# Learned estimates of DFT results for real and hypothetical materials (not first-principles results)

[ML-r²SCAN] tetragonal CdCu₂(BO₃)₂ (space group I4̄2m, No. 121) (remark: without LO-TO splitting): maximum zone-center phonon frequency (no LO-TO splitting) = 1309 cm^-1
[ML-r²SCAN] amorphous hafnium oxide covered by Zr₃Ba (remark: a learned potential made the glass): rigid work of separation = 2.48 J/m2